Machine-learning estimates, not calculations

crystal	method	remark	work of separation [J m⁻²]
P4/mmm FeNi(100) on Fm-3m SrO(100)	estimated r2SCAN+rVV10	this method failed a lab check: work of separation	1.58
Ti3AlN(110) grown on HfSiS(001)	estimated r2SCAN+rVV10	-	2.28